A fitted model's guesses for possibly hypothetical materials:

Formula  Theory  Density [g/cm³]
(SiO2)0.606(Al2O3)0.188(MgO)0.182(Ta2O5)0.024 glass  an ML model of a learned potential  2.73
Ga4Ge22Se28S46 glass (at.%)  an ML model of a learned potential  3.03
amorphous As48La29Sc12Sr11 oxide  an ML model of a learned potential  4.69
(Al2O3)0.6(MgO)0.336(SiO2)0.064 glass  an ML model of a learned potential  2.86
(La2O3)0.515(SiO2)0.485 glass  an ML model of a learned potential  5.27
Ge37Sb4Te44Se15 glass (at.%)  an ML model of a learned potential  5.20
amorphous As53Si19Se18Te10  an ML model of a learned potential  4.10
Si0.7Ta0.2Ti0.1O1.07N0.69 glass  an ML model of a learned potential  3.90
(MgO)0.476(SiO2)0.466(Al2O3)0.058 glass  an ML model of a learned potential  2.63
(SiO2)0.814(Al2O3)0.13(TiO2)0.056 glass  an ML model of a learned potential  2.29
Sc13As13Te74 glass (at.%)  an ML model of a learned potential  5.38
amorphous Y57Se26Al17 oxide  an ML model of a learned potential  4.56
Si0.53Mg0.47O1.27N0.17 glass  an ML model of a learned potential  2.68
(SiO2)0.476(SrO)0.443(Al2O3)0.081 glass  an ML model of a learned potential  3.39
amorphous Mg53Al37Si5Ti5 oxide  an ML model of a learned potential  2.93
Al0.59Si0.41O1.06N0.43 glass  an ML model of a learned potential  2.81
Ga26Si20Sb10S44 glass (at.%)  an ML model of a learned potential  3.19
Mg0.78Si0.22O0.61N0.41 glass  an ML model of a learned potential  2.89
amorphous La55S37Al8 oxynitride with 8% N  an ML model of a learned potential  4.98
amorphous Si61Sc39 oxynitride with 39% N  an ML model of a learned potential  3.12
(SiO2)0.746(Ta2O5)0.183(TiO2)0.071 glass  an ML model of a learned potential  3.72
Ga7Si5Se88 glass (at.%)  an ML model of a learned potential  4.03
amorphous Y52Si44Ti4 oxynitride with 34% N  an ML model of a learned potential  4.22